None of the values below was calculated or measured; each is a machine-learned estimate of what the named method would yield. Some random noise has been added.

Within ML-HSE06, the complex binding energy (sum of the two neutral formation energies minus that of the neutral pair) for the Ru interstitial adjacent to one P atom in place of a host Ge atom in quartz-type GeO2 comes to 0.51 eV.
For a system consisting of In(101) deposited over 7.5 atoms/nm² of F on rhombohedral MoB2-type MoB2(10-14) (remark: not checked against measurements), the ML-r2SCAN relaxed separation energy per unit area is 0.9 J/m².
For the Au(001)/X2 oxyorthosilicate-type Y2SiO5(-111) stack with 2.6e14 N atoms per square centimetre between the layers (remark: not checked against measurements), we find the ML-r2SCAN relaxed separation work to be about 0.1 J/m².
The short answer is that the ML-r2SCAN+rVV10 separation energy per unit area (after relaxation, impurity kept on the side that minimizes the energy) for the Cu(111)/VB(101) (CrB structure) stack with 0.33 ML of Cl between the layers (remark: this method has passed no lab check, and failed one on pairs that react) is about 0.8 J/m².
Our ML-r2SCAN estimate of the relaxed separation energy per unit area for TaC(001) (rock salt structure) coated with Sn(100), with 11.9 atoms/nm² of Si at the boundary (remark: not checked against measurements) is about 0.8 J/m2.
For Cr(110) on La2O3(0001) (A-type sesquioxide structure) with Cl at a coverage of 1/4 ML where the two meet (remark: this method failed a lab check: a work of adhesion's change between two substrates), the work of separation (relaxed, with the impurity staying on whichever surface gives the lower energy) expected from ML-r2SCAN+rVV10 is 0.8 J/m2.
ML-HSE06 | a complex of Al substituting for Ce and Na at a site normally held by Ce at nearest-neighbour separation in fluorite CeO2 | neutral-state binding energy | about 0.32 eV
Entry for Lu on Si(001) with the vanadium interstitial at the interface (remark: an idealized interface): ML-r2SCAN best-site segregation energy (interface minus semiconductor interior) = about -2.0 eV.
Result for Mg on the Si sublattice at the buried interface of amorphous Y2Zr2O7-covered Si3Ge(001) (remark: an idealized interface; a learned potential made the glass), ML-r2SCAN level, dopant segregation energy: -1.7 eV.
For a single Li atom replacing Ga immediately neighbouring a single Br atom replacing P in zinc-blende GaP, the pair dissociation energy (energy needed to split the neutral pair into isolated neutral defects) at the ML-HSE06 level of theory is 3.42 eV.
For a system consisting of the Al_Si substitutional defect at the plane of contact between CoSi2 (fluorite type) and SiGe(001) (remark: an idealized interface), the ML-r2SCAN segregation energy per dopant atom is -0.8 eV.
